ML estimates for materials that may not exist:

an ML model of a dielectric-dependent hybrid with spin–orbit coupling run on junction between BaSnO₃ and PbSnₓTi₁₋ₓO₃ (x = 0.25) on a (001) SrHf₀.₂₅Ti₀.₇₅O₃ substrate (remark: this method failed a lab check) finished: electron barrier from the first layer into the second = 0.44 eV